Estimates for ideal, clean interfaces

formula	theory	remark	work of separation (WoS) [J m⁻²]
rhombohedral TlBiTe2 (0001) with an oP10-CrB4 (001) overlayer	ML-r2SCAN+rVV10	this method failed a lab check: work of separation	1